Estimates, from a fitted model

# ML-estimated compression modulus [GPa]; ML-estimated highest optical phonon frequency [cm⁻¹]; ML-estimated enthalpy of formation [eV per atom]; ML-estimated Debye temperature [K]; ML-estimated shear modulus G [GPa]
Nd6Sn6GePbO24 is 180 751 -2.7 449 76
Pd0.05Ni0.95 is 190 297 -0.02 445 80
La4NbClO8 is 90 773 -3.6 360 50
P-421m Sr2CdSi2O7 is 100 983 -3.0 440 45
PPt3 is 230 391 -0.37 204 48
nickel dihydride is 140 1176 0.01 589 60
SnC is 140 644 0.49 465 100
Sm1.8Sb0.2Se2O7 is 71 832 -2.3 321 31
Sr2Nb2Se3O13 is 52 926 -2.2 329 30
K2NiP4H12C2O14 (No. 2) is 27 2861 -1.5 371 15
Bi1 Ho1 In2 is 54 139 -0.52 162 24
Cu3N0.196F0.784O0.05 is 110 555 -0.40 287 36
phosphenic fluoride is 15 1305 -2.4 273 11
C1 Cd2 is 90 371 0.58 291 44
Fe0.61Co0.39As2 is 140 343 -0.27 466 100
W0.95Re0.05O3 is 120 1036 -2.2 387 79
Mo0.94Ta0.06 is 260 280 -0.03 444 130
Ag1 B1 O2 is 65 1393 -1.7 280 19
ferric sulfide is 62 409 -0.54 376 38
Dy3Ga7 is 75 250 -0.64 309 54
Pt3Ti2 is 210 260 -0.9 284 74
Li2 O4 Rb2 Si1 is 50 954 -2.5 361 25
Al1 H9 Mg1 Sr2 is 45 1675 -0.41 482 33
K0.95Na0.05F is 32 231 -2.9 329 16